Estimated by a model fitted to DFT

surrogate r2SCAN+rVV10 gives a film of Sc(0001) on Sr-terminated SrSnO3(010) (remark: this method failed a lab check: a work of adhesion's change between two substrates) a work of separation of 1.75 J/m².
surrogate r2SCAN+rVV10 gives NbPd3(101) on PbI2(0001) (remark: this method failed a lab check: work of separation) a work of separation of 1.12 J/m².
surrogate r2SCAN+rVV10 predicts that PdSb2(110) on bcc W(100) has a work of separation of 3.86 J/m².
surrogate r2SCAN+rVV10 predicts that P(010) on CaBr2(110) has a work of separation of 0.18 J/m².
surrogate r2SCAN+rVV10 predicts that YGe(001) on CrO2(101) has a work of separation of 2.67 J/m².
surrogate r2SCAN+rVV10 predicts that a film of Ca(111) on HfSi(210) (remark: this method has passed no lab check, and failed one on pairs that react) has a work of separation of 1.86 J/m².
surrogate r2SCAN+rVV10 predicts that CoSn2(110) on Ti(0001) has a work of separation of 3.36 J/m².
surrogate r2SCAN+rVV10 gives Ag(110) on GdVO4(110) (remark: this method failed a lab check: work of separation) a work of separation of 0.7 J/m².